Surrogate-model predictions

surrogate r2SCAN run on monoclinic hafnium oxide, iron hopping between interstitial positions, +3 charge state finished: migration barrier = 3.05 eV